A fitted model's guesses for real and hypothetical materials

When Mo$_2$N(101) (I4$_1$/amd)/Bi$_4$Ge$_3$O$_{12}$(100) (I$\bar{4}$3d) is calculated with ML-r2SCAN+rVV10 (remark: this method failed a lab check), the work of separation W$_{sep}$ is 2.99 J/m^2.

When InN(11$\bar{2}$0) (P6$_3$mc)/CaGeN$_2$(001) (I$\bar{4}$2d) is calculated with ML-r2SCAN+rVV10 (remark: this method failed a lab check), the work of separation W$_{sep}$ is 2.51 J/m^2.

We ran ML-r2SCAN+rVV10 on WN(10$\bar{1}$0) (P$\bar{6}$m2)/Zr$_2$InN(0001) (P6$_3$/mmc) (remark: this method failed a lab check) and found that its work of separation W$_{sep}$ is 4.63 J/m^2.

When Sr$_2$Ta$_2$O$_7$(010) (Cmcm)/BaSnO$_3$(100) (Pm$\bar{3}$m) is calculated with ML-r2SCAN+rVV10 (remark: this method failed a lab check), the work of separation W$_{sep}$ is 1.19 J/m^2.

We ran ML-r2SCAN+rVV10 on Au(111) (Fm$\bar{3}$m)/Ge$_2$ON$_2$(100) (Cmc2$_1$) (remark: this method failed a lab check) and found that its work of separation W$_{sep}$ is 1.83 J/m^2.

When Pt(100) (Fm$\bar{3}$m)/AgScTe$_2$(001) (P$\bar{4}$2$_1$m) is calculated with ML-r2SCAN+rVV10 (remark: this method failed a lab check), the work of separation W$_{sep}$ is 2.42 J/m^2.

When P-3m1 CaI2(0001) on P6322 BaAl2O4(0001) is calculated with ML-r2SCAN+rVV10 (remark: this method failed a lab check), the work of separation W$_{sep}$ is 0.25 J/m^2.

When NaBr(100) (Fm$\bar{3}$m)/YGe$_3$(010) (Cmcm) is calculated with ML-r2SCAN+rVV10 (remark: this method failed a lab check), the work of separation W$_{sep}$ is 0.77 J/m^2.